ML-r2SCAN+rVV10 predicts that cubic TaC (100) on top of orthorhombic Gd<sub>3</sub>NbO<sub>7</sub> (010) (remark: this method failed a lab check) has a work of separation per unit area of 0.99 J/m2.
ML-r2SCAN+rVV10 predicts that Pbcn W2C(010) on P6/mmm TaB2(0001), fit 3 (remark: this method failed a lab check) has a work of separation per unit area of 5.66 J/m2.
ML-r2SCAN+rVV10 gives monoclinic BiO<sub>2</sub> (100) on top of cubic KHgF<sub>3</sub> (110) (remark: this method failed a lab check) a work of separation per unit area of 0.63 J/m2.
ML-r2SCAN+rVV10 gives 413 MAX phase AlTi<sub>4</sub>N<sub>3</sub> (0001) on top of rhombohedral NaLuS<sub>2</sub> (10-14) (remark: this method failed a lab check) a work of separation per unit area of 1.61 J/m2.
ML-r2SCAN+rVV10 predicts that hexagonal Tb (10-10) on top of cubic PbS (100) (remark: this method failed a lab check) has a work of separation per unit area of 2.31 J/m2.
ML-r2SCAN+rVV10 gives chalcopyrite CuInTe<sub>2</sub> (001) on top of HfO<sub>2</sub> (112) [I4<sub>1</sub>/amd] (remark: this method failed a lab check) a work of separation per unit area of 0.45 J/m2.
ML-r2SCAN+rVV10 predicts that rock-salt NaH (100) on top of hexagonal CuS (0001) (remark: this method failed a lab check) has a work of separation per unit area of 0.89 J/m2.
ML-r2SCAN+rVV10 predicts that tetragonal InGaSb<sub>2</sub> (100) [zincblende (110)] on top of tetragonal CdAs<sub>2</sub> (110) (remark: this method failed a lab check) has a work of separation per unit area of 0.69 J/m2.
ML-r2SCAN+rVV10 predicts that Pnma PtGe(001) on P41212 SiO2(101) (remark: this method failed a lab check) has a work of separation per unit area of 1.83 J/m2.
ML-r2SCAN+rVV10 gives cubic RuAl (100) on top of half-Heusler VFeSb (110) (remark: this method failed a lab check) a work of separation per unit area of 4.94 J/m2.
ML-r2SCAN+rVV10 predicts that P42/mnm RuO2(101) on R-3m Bi(01-12) (remark: this method failed a lab check) has a work of separation per unit area of 0.87 J/m2.
ML-r2SCAN+rVV10 predicts that orthorhombic Ge<sub>2</sub>ON<sub>2</sub> (110) on top of tetragonal Nb<sub>3</sub>B<sub>2</sub> (110) (remark: this method failed a lab check) has a work of separation per unit area of 3.70 J/m2.